Surrogate-model predictions

ML-predicted HSE predicts that aluminum diffusing interstitially in bulk 2H-MoS2 (1- charge state) has a migration barrier of 1.29 eV.
surrogate HSE predicts that a complex of germanium substituting for aluminum and magnesium substituting for aluminum in θ-Al2O3 has an E_b (Ge_Al¹⁺ + Mg_Al¹⁻ -> (Ge_Al-Mg_Al)⁰, isolated defects minus complex) of 0.6 eV.
ML-predicted HSE predicts that Ni migration by the interstitial mechanism in SiC [P63mc] (4H, charge +1) has a migration barrier of 1.4 eV.
ML-predicted HSE predicts that a complex of calcium substituting for hafnium and magnesium substituting for hafnium in o-HfO2 [Pca21] has an E_b (neutral pair from neutral constituents, isolated defects minus complex) of 1.32 eV.
ML-estimated HSE predicts that a complex of magnesium substituting for yttrium and a potassium interstitial defect in bixbyite Y2O3 has an E_b (E_F at the CBM, isolated defects minus complex) of 0.36 eV.
ML-estimated HSE predicts that a complex of barium substituting for zirconium and scandium substituting for zirconium in monoclinic ZrO2 [P21/c] has an E_b (Fermi level at the host's own trapped hole's level, isolated defects minus complex) of 0.18 eV.
ML-predicted HSE predicts that a complex of a substitutional gallium impurity and a substitutional phosphorus impurity in Si-I has an E_b (neutral pair from neutral constituents, isolated defects minus complex) of 1.93 eV.
surrogate r²SCAN gives vanadium diffusing interstitially in rhombohedral LiTaO3 (1+ charge state) a migration barrier of 1.76 eV.